Surrogate-model predictions

Within estimated r2SCAN+rVV10, P6/mmm ZrB2(10-11) on Pbam Bi2Al4O9(010) (remark: this method failed a lab check: work of separation) is found to have a work of separation of 0.78 J/m².
the CaZrO₃(100)/LaFeO₃(100) interface was studied in estimated r2SCAN+rVV10, where its work of separation equals 3.06 J/m².
Within estimated r2SCAN+rVV10, the orthorhombic CsPbBr₃(010)/CsCl(110) interface is found to have a work of separation of 0.32 J/m².
the WSe₂(0001)/GaSb(111)A interface was studied in estimated r2SCAN+rVV10, where its work of separation equals 0.32 J/m².